At the ML-DFT (r2SCAN) level, V6Zn2Ga3Ru9Au16 (Cmmm, No. 65) shows a plasma frequency ωp of 3.11 eV. According to ML-DFT (r2SCAN), La2YNi3Ge4 (P-4m2) has a plasma frequency ωp of 3.30 eV. At the ML-DFT (r2SCAN) level, LaMg4CuAg18 (C2/m, No. 12) shows a plasma frequency ωp of 4.88 eV. According to ML-DFT (r2SCAN), AcNiBi2 (P4/nmm, No. 129) has a plasma frequency ωp of 3.86 eV. According to ML-DFT (r2SCAN), CeAl6GeRu5 (R3, No. 146) has a plasma frequency ωp of 1.85 eV. At the ML-DFT (r2SCAN) level, Hf3B2As (P63/mmc, No. 194) shows a plasma frequency ωp of 4.10 eV. According to ML-DFT (r2SCAN), Y3Sc2Ga2Si3Ni (P3m1) has a plasma frequency ωp of 2.52 eV. At the ML-DFT (r2SCAN) level, BiYPdAu (F-43m, No. 216) shows a plasma frequency ωp of 5.26 eV. At the ML-DFT (r2SCAN) level, CoPt5Zn6 (P2/m) shows a plasma frequency ωp of 5.55 eV. At the ML-DFT (r2SCAN) level, Cu4Ga3Zn2 (P-1, No. 2) shows a plasma frequency ωp of 7.12 eV. At the ML-r²SCAN, from the Fermi surface level, SrC3 (P63/mmc) shows a mean plasma frequency of 5.32 eV. According to ML-DFT (r2SCAN), La3Ge4Si2 (C2/m, No. 12) has a plasma frequency ωp of 4.24 eV.